Estimated by a model fitted to DFT

estimated HSE06 predicts that the vanadium interstitial paired with phosphorus at the carbon position in 4H-silicon carbide has a binding energy of the complex (positive = bound) for neutral pair from neutral constituents of 0.92 eV.
surrogate HSE06 gives a substitutional palladium impurity paired with a substitutional germanium impurity in diamond cubic silicon (No. 227) (remark: shallow levels aren't counted) a (2+/+) double donor level above the valence band of 0.02 eV.